Rough figures, taken from calculations and perturbed at random.

With approximate HSE06, the (2−/4−) CTL above the VBM for the (Si_Hf + V_Hf) complex in HfO2 (Pca21, No. 29) (remark: the host may rearrange around Si_Hf–v_Hf(-2); Si_Hf–v_Hf(-4) may not be converged) is 1.4 eV.
In the case of the (Al_Ga + Be_i) complex in wurtzite GaN (P63mc, No. 186), the binding energy Eb for neutral pair from neutral constituents (> 0 is attractive) from approximate HSE06 is about 0.14 eV.
With approximate HSE06, the binding energy Eb for neutral pair from neutral constituents (> 0 is attractive) for the (Hf_In + N_O) complex in bixbyite In2O3 (Ia-3, No. 206) is about 0.7 eV.
Here the binding energy Eb for Nb_Zr^{×} + Sc_Zr′ ⇌ (Nb_Zr–Sc_Zr)′ (> 0 is attractive) for the (Nb_Zr + Sc_Zr) complex in monoclinic ZrO2 is given by approximate r2SCAN as 0.05 eV.
We consider Ga for Si in the film (site 5, with 6 Ti and 3 Si as neighbours) at a contact of amorphous Ti0.50Si0.50 on Si, sample 2, for which the approximate HSE06 with spin–orbit coupling ΔE_seg (bulk reference) is -0.7 eV.
For the segregation energy per point defect for the Co Σ11(113) grain boundary with P substituted at the tight site, the approximate r2SCAN (Ansatz, mesh ang: 32) value is about -0.48 eV.
Entry for Ca interstitial migration in bixbyite Y2O3 (Ia-3, No. 206, charge state +2): approximate r2SCAN three-dimensional migration energy = 1.4 eV.
If you need the three-dimensional migration energy for Ru interstitial migration in zinc-blende BAs (F-43m, No. 216, charge state 0, unpaired electrons: 2), approximate HSE06 gives 2.70 eV.
